Estimates from a network trained on simulations (not calculations).

ML-r²SCAN gives CuHfTiZn(311) (No. 216) a surface energy of 1.97 J/m².

ML-r²SCAN gives B11Li6Na5O22 (No. 5) a shear modulus of 33.3 GPa.

an ML model of a dielectric-dependent hybrid with spin–orbit coupling gives a KNbO3/La0.5Bi0.5In0.5Y0.5O3 heterostructure, coherently strained to (001)-oriented La0.5Bi0.5In0.5Y0.5O3 (remark: this method failed a lab check) a hole barrier from the first layer into the second of -0.30 eV.

ML-r2SCAN+U gives K2O15Ru3Ti4 (No. 141) a shear modulus of 61 GPa.

ML-r²SCAN predicts that Fe2InTb(0001) (No. 164) has a surface energy of 1.03 J/m².

ML-r²SCAN gives F3Rh(0001) (No. 167) (from the bulk band edges) an ionization potential of 7.59 eV.

ML-RPBE predicts that Fe2Ge(11-21) (No. 189) has an adsorption energy of H by RPBE of -0.56 eV.

ML-r2SCAN+rVV10 predicts that a neutral Hg-site vacancy in ordered Mg0.25Hg0.5Cd0.25Se (No. 121) (μ_Hg at the Hg-rich limit) has a formation energy of 2.39 eV.

ML-r²SCAN predicts that the (021) surface of La2TmCuB3O10 (Ibam) (remark: 4f levels left out) has an ionization potential of 5.56 eV.

ML-r²SCAN predicts that the Mo(Zn) alloy at 400 K has a free energy of segregation to grain boundaries of -0.57 eV.

ML-r²SCAN gives Bi5LiS8(10-1) (No. 12) an ionization potential of 5.22 eV.

ML-HSE gives amorphous gallium-germanium-tellurium (73 at.% Ga, 15 at.% Ge and 12 at.% Te) (remark: a learned potential made the glass) a predicted gap without tail states of 1.72 eV.

ML-r²SCAN gives VNi2Ga on AlGaSb2 (001) an interface energy of 0.67 J/m².

ML-r2SCAN+rVV10 predicts that Bi2Te (No. 129) has a mean linear thermal expansion at 300 K of 15.2 ppm/K.

ML-HSE06 with spin–orbit coupling predicts that AlAs/GaAs0.625P0.375 on AlP(001) (remark: this method failed a lab check) has an electron barrier from the first layer into the second of 0.52 eV.

ML-r²SCAN predicts that Cd2O3Sr(011) (No. 71) has a surface energy of 0.93 J/m².

ML-r²SCAN predicts that Gd2Hf2O7 (No. 12) (absolute temperature 300 K) has an isotopically pure lattice thermal conductivity of 4.8 W/(m K).

ML-r²SCAN gives AlAsSi4 (No. 31) (temperature: 300) a mean lattice thermal conductivity with one isotope of each element at 300 K by the Boltzmann equation in r2SCAN of 50 W/(m K).

ML-HSE predicts that Ba2InLaSe4(10-2) (No. 10) (from the bulk band edges) has an ionization potential of 3.31 eV.

ML-r²SCAN predicts that ordered Ca0.5Sr1.5Ge(001) (No. 11) has an ionization potential of 2.23 eV.

ML-r2SCAN+D3 predicts that BCF4O(001) (No. 19) has an ionization potential of 9.74 eV.

ML-r2SCAN+rVV10 predicts that BrGaO(001) (No. 129) (from the bulk band edges) has an ionization potential of 7.12 eV.

ML-r²SCAN predicts that a neutral Ge-site vacancy in ordered Ta0.125Nb0.875Ge2 (No. 167) (μ_Ge at the Ge-rich limit) has a formation energy of 0.89 eV.

ML-r²SCAN gives amorphous Ga43.1O41.6N15.4 (remark: a learned potential made the glass) a formation energy of -1.78 eV/atom.

ML-r2SCAN+rVV10 predicts that OSc2Sn (No. 194) has a predicted band gap of 0.00 eV.

ML-r²SCAN predicts that C2Hf3Sb2 (No. 166) has a predicted band gap of 0.00 eV.

ML-r2SCAN+rVV10 gives the (103) surface of Pr2HoO2 (I4/mmm) a work function of 2.92 eV.

ML-r²SCAN gives N2NaU(0001) (No. 166) an ionization potential of 1.46 eV.

ML-r2SCAN with HSE06 band edges predicts that interstitial La in La4Y3Lu9Cr16O48 (Fdd2) (remark: further charges may be stable) has a transition level above valence band (0/-1) of 3.47 eV.

ML-DD-RSH-CAM predicts that S on Hg's site in HgBa3S4 (P-43m) (remark: further charges may be stable) has a transition level above valence band (+1/0) of 1.22 eV.

ML-r²SCAN gives Be and Si on each other's sites in CoBeSi (P21/m) (charge: 0) an energy to exchange two nearby atoms of 0.76 eV.

ML-r2SCAN+rVV10 gives an Ag (001) coating on rock salt-structured NbN (001) (remark: this method failed a lab check) a work of separation of 1.54 J/m².